In place of calculations or measurements, all entries below give a machine-learned model's estimate of what the named method would yield. Some random noise has been added.

The pair binding energy (positive means attraction) for neutral defects for the N–Cu complex (N_Se–Cuᵢ) in 2H-WSe₂ (P6₃/mmc, no. 194), according to ML-HSE06, is 2.04 eV.
Evaluating the E$_{bind}$ (neutral defects, energy cost of separating the pair) for the copper-vacancy pair ($\mathrm{Cu_{Sn}}$–$\mathrm{V_{O}}$) in rutile SnO$_2$ (P4$_2$/mnm, No. 136) with ML-HSE06 gives about 4.2 eV.
For a system consisting of interstitial Ni next to interstitial vanadium in rhombohedral LaAlO3 (R-3c), the ML-HSE06 binding energy (positive if they attract) (between neutral defects) is 0.45 eV.
For the pair binding energy (neutral pair from neutral constituents, > 0 is attractive) for a Te–Pt defect pair (Te_O–Pt_i) in hexagonal La2O3 (P-3m1), the ML-HSE06 value is 0.39 eV.
The ML-HSE06 data give the binding energy (positive if they attract) (between neutral defects) for a complex of tantalum in an interstitial position and hydrogen in an interstitial position in monoclinic Ga2O3 as -0.2 eV.
Note on an Al interstitial defect complexed with N substituting for O in anatase O2Ti (I4_1/amd): binding energy for neutral pair from neutral constituents (positive if bound) with ML-HSE06 is about 3.0 eV.
The binding energy (separated minus paired, all defects neutral) obtained with ML-HSE06 for the B_Mo substitutional defect immediately neighbouring an added vanadium atom on top of the layer in monolayer MoS2 is about 4.99 eV.
Result for a Sb-on-O substitution next to the Cl interstitial in rhombohedral perovskite AlLaO3, ML-HSE06 level, pairing energy for neutral defects (energy cost of separating the pair): 1.6 eV.
In ML-HSE06, the E_bind (neutral defects, energy cost of separating the pair) associated with an arsenic-site vacancy complexed with a gold interstitial (V_As–Au_i) in CuAu-I ordered In0.5Ga0.5As (compositionally ordered alloy) is 2.50 eV.
Turning to Sb on O's site next to interstitial Zn in bixbyite In2O3 (Ia-3), the ML-HSE06 binding energy (positive = bound) for neutral defects amounts to 0.5 eV.
Within the ML-HSE06 approximation, the E_bind for neutral defects (positive = bound) for the Al-Au pair (Al_i–Au_i) in cubic Sc2O3 takes the value 3.8 eV.
The predicted neutral-state binding energy for substitutional indium on the Mo site immediately neighbouring an extra tungsten atom on the monolayer in monolayer MoS2, using ML-HSE06, is about 1.69 eV.
Within ML-HSE06, the binding energy of the complex (energy cost of separating the pair) for neutral defects for a defect pair of substitutional Nb on the Ti site and substitutional B on the Ti site in tetragonal TiSrO₃ comes to 2.9 eV.
The predicted association energy (neutral pair from neutral constituents, positive = bound) for H on S's site next to interstitial Mn in zinc-blende ZnS (F-43m), using ML-HSE06, is 2.90 eV.
The value we adopt for the ML-HSE06 E_bind for neutral pair from neutral constituents (energy released on pairing) of Ti on Ca's site next to interstitial S in CaF2 (Fm-3m) is 6.5 eV.
[ML-HSE06] The pair binding energy (neutral pair from neutral constituents, isolated defects minus complex) for a pair made of a native oxygen interstitial and aluminum at the zinc position (O(i)–Al(Zn)) in wurtzite zinc monoxide (P6_3mc) is 1.2 eV.
Here the binding energy (neutral pair from neutral constituents, positive = bound) for the Zn(Ti)–Al(Ti) complex in rutile TiO2 (P42/mnm, No. 136) is given by ML-HSE06 as 0.1 eV.
Going by ML-HSE06, the pairing energy (neutral defects, > 0 is attractive) for a Cu interstitial defect neighboring a vanadium interstitial defect in monoclinic hafnia (P21/c) should be 0.7 eV.
